Estimates, from a fitted model

compound | ML-estimated band gap [eV]
NbAgS2O7 | 3.01
BaH5C2SN6Cl | 4.08
Pt2PdSnSe6 | 0.78
Cs2Mg0.04Zn0.96Ge3Se8 | 2.24
NaBi0.2Sc0.8Se2 | 1.58
GeS2O6 (P21/c, No. 14) | 5.82
Li4.4Fe0.6TeO6 | 2.83
Hf0.92Ta0.08SiO4 | 6.71
Rb2HgS2(H2O)2 | 2.88
Fe0.3Tm0.7VO4 | 2.17
RbGe0.85Si0.15BiS4 | 2.02
Y0.2Al0.8N | 4.48
Cd0.85Ga0.15O (Fm-3m) | 2.56
Cs2Rb2RuO4 | 1.11
In2Sc3Li3Se6S3 | 1.96
Al0.24Ga0.76P | 2.34